Machine-learning estimates:

[ML-r²SCAN+rVV10] CsBr (cesium bromide) [Fm3̄m] (remark: without LO-TO splitting): highest phonon wavenumber at q = 0 (without LO–TO splitting) = 105 cm⁻¹
[ML-r²SCAN+rVV10] Zn2H8Mn2O8P2 [P1] (remark: without LO-TO splitting): highest phonon wavenumber at q = 0 (without LO–TO splitting) = 3481 cm⁻¹
[ML-r²SCAN+rVV10] ZrMnAl₂CoSe₇ [P4̄2m] (remark: without LO-TO splitting): highest phonon wavenumber at q = 0 (without LO–TO splitting) = 390 cm⁻¹
[ML-r²SCAN+rVV10] AgSbSe₂ (silver antimony selenide) [Pnma] (remark: without LO-TO splitting): highest phonon wavenumber at q = 0 (without LO–TO splitting) = 220 cm⁻¹
[ML-r²SCAN+U] BaBi₂O₄ [C2/m] (remark: without LO-TO splitting): highest phonon wavenumber at q = 0 (without LO–TO splitting) = 622 cm⁻¹
[ML-r²SCAN+U] Ba₂CaMnCr₂F₁₄ [C2/c] (remark: without LO-TO splitting): highest phonon wavenumber at q = 0 (without LO–TO splitting) = 595 cm⁻¹
[ML-r²SCAN] Ba(OH)2 [Pnma] (remark: without LO-TO splitting): highest phonon wavenumber at q = 0 (without LO–TO splitting) = 3775 cm⁻¹
[ML-r²SCAN+rVV10] Ba₃BiPS₇ [Pnma] (remark: without LO-TO splitting): highest phonon wavenumber at q = 0 (without LO–TO splitting) = 563 cm⁻¹
[ML-r²SCAN+rVV10] ZnP₂ (zinc diphosphide) [Pbam] (remark: without LO-TO splitting): highest phonon wavenumber at q = 0 (without LO–TO splitting) = 487 cm⁻¹
[ML-r²SCAN+rVV10] Al4ZnCdSb4Se3 [Cm] (remark: without LO-TO splitting): highest phonon wavenumber at q = 0 (without LO–TO splitting) = 367 cm⁻¹
[ML-r²SCAN+U] Zn₂Te₂O₇ [P1] (remark: without LO-TO splitting): highest phonon wavenumber at q = 0 (without LO–TO splitting) = 797 cm⁻¹
[ML-r²SCAN] K4HgNp3O12 [Im-3m] (remark: without LO-TO splitting): highest phonon wavenumber at q = 0 (without LO–TO splitting) = 743 cm⁻¹
[ML-r²SCAN] RbBrO₄ (rubidium perbromate) [Pnma] (remark: without LO-TO splitting): highest phonon wavenumber at q = 0 (without LO–TO splitting) = 937 cm⁻¹
[ML-r²SCAN] CsInTe₂ [I4cm] (remark: without LO-TO splitting): highest phonon wavenumber at q = 0 (without LO–TO splitting) = 186 cm⁻¹
[ML-HSE] La₈ScAl₇O₂₄ [R3̄] (remark: without LO-TO splitting): highest phonon wavenumber at q = 0 (without LO–TO splitting) = 786 cm⁻¹
[ML-r²SCANh] NaBiNb₄O₄F₁₆ [Pnn2] (remark: without LO-TO splitting): highest phonon wavenumber at q = 0 (without LO–TO splitting) = 1001 cm⁻¹
[ML-r²SCAN+rVV10] BiInTe3 [P21/m] (remark: without LO-TO splitting): highest phonon wavenumber at q = 0 (without LO–TO splitting) = 181 cm⁻¹
[ML-r²SCAN+rVV10] MgY₃AsSe₄ [R3m] (remark: without LO-TO splitting): highest phonon wavenumber at q = 0 (without LO–TO splitting) = 289 cm⁻¹
[ML-r²SCAN] Gd₅As₂O₁₀I [C2/m] (remark: without LO-TO splitting): highest phonon wavenumber at q = 0 (without LO–TO splitting) = 765 cm⁻¹
[ML-r²SCAN] Na3Li2AtO6 [C2/m] (remark: without LO-TO splitting): highest phonon wavenumber at q = 0 (without LO–TO splitting) = 628 cm⁻¹
[ML-r²SCAN+rVV10] Y₂Te₃ (yttrium(III) telluride) [P3̄1c] (remark: without LO-TO splitting): highest phonon wavenumber at q = 0 (without LO–TO splitting) = 195 cm⁻¹
[ML-r²SCAN] BaMg₂O₃ [Immm] (remark: without LO-TO splitting): highest phonon wavenumber at q = 0 (without LO–TO splitting) = 566 cm⁻¹
[ML-PBE0] ordered Hf₀.₅Zr₀.₅O₂ [C2/c] (remark: without LO-TO splitting): highest phonon wavenumber at q = 0 (without LO–TO splitting) = 755 cm⁻¹
[ML-r²SCAN+rVV10] CH₅FO₄NSc [P2₁2₁2₁] (remark: without LO-TO splitting): highest phonon wavenumber at q = 0 (without LO–TO splitting) = 3723 cm⁻¹
[ML-r²SCAN] La₃AlTiSe₇ [P6₃] (remark: without LO-TO splitting): highest phonon wavenumber at q = 0 (without LO–TO splitting) = 387 cm⁻¹
[ML-r²SCAN] Cs₃AlZnPdF₁₁ [P2₁/c] (remark: without LO-TO splitting): highest phonon wavenumber at q = 0 (without LO–TO splitting) = 667 cm⁻¹
[ML-r²SCAN] CaSnGe₂S₇ [C2] (remark: without LO-TO splitting): highest phonon wavenumber at q = 0 (without LO–TO splitting) = 424 cm⁻¹
[ML-HSEsol] BeSi₂O₅ [P2/c] (remark: without LO-TO splitting): highest phonon wavenumber at q = 0 (without LO–TO splitting) = 1270 cm⁻¹
[ML-r²SCAN] RuP [P6222] (remark: without LO-TO splitting): highest phonon wavenumber at q = 0 (without LO–TO splitting) = 442 cm⁻¹
[ML-r²SCAN] Sr2Ca4Al6O15 [P-1] (remark: without LO-TO splitting): highest phonon wavenumber at q = 0 (without LO–TO splitting) = 893 cm⁻¹
[ML-r²SCAN] ordered Sn₀.₅Ge₀.₅Sb₁.₅As₁.₅Pt₂ [P3̄m1] (remark: without LO-TO splitting): highest phonon wavenumber at q = 0 (without LO–TO splitting) = 220 cm⁻¹
[ML-r²SCAN+rVV10] ordered SnTe₀.₂₅Se₀.₇₅ [R3m] (remark: without LO-TO splitting): highest phonon wavenumber at q = 0 (without LO–TO splitting) = 153 cm⁻¹